Machine-learning estimates, not calculations

surrogate r2SCAN+rVV10 run on L21 Co2FeAl(111)/fcc Ag(111) junction finished: ideal work of separation (W_sep) = 2.63 J m⁻²
surrogate r2SCAN+rVV10 run on tetragonal YB4(110)/TiSi2-type RuAl2(101) junction (remark: this method failed a lab check: work of separation) finished: ideal work of separation (W_sep) = 3.29 J m⁻²